Estimates, from a fitted model

// Li₀.₅Zn₀.₅Ge₁.₂₂Ga₀.₇₈N₃: ML-estimated fundamental gap is 3.47 eV
NiHfSb has an ML-estimated transverse sound velocity of 2063 m/s at room temperature.